Estimates, from a fitted model

# ML-estimated thermal conductivity k [W/(cm K)]; ML-estimated enthalpy of formation [eV/atom]
Na0.96Li0.04ZnBi, 0.012, -0.29
BiSbO3, 0.014, -1.4
FeLi2O4, 0.036, -1.5
Ga2SrGeTe6, 0.0064, -0.64
Ga5Eu6Ca9Na9P18, 0.022, -1.0
AlCs3O3 (P213, #198), 0.0073, -2.2
Sn0.9Ba0.1O2, 0.16, -2.1
Al3CoAsO8, 0.042, -2.6